Machine-learning estimates for materials that may not exist:

ML-r2SCAN+U run on triclinic NiMoF6 in P-1 finished: maximum phonon wavenumber = 683 cm-1
ML-r2SCAN+U run on orthorhombic nickel molybdate in Cmcm finished: maximum phonon wavenumber = 977 cm-1